# ML estimates for possibly hypothetical materials (not calculations)

Mn2InVO6 [I-4] by ML-r²SCAN+U => shear modulus 39 GPa
Sc4SiSe2 [Immm] by ML-r²SCAN+rVV10 => shear modulus 47 GPa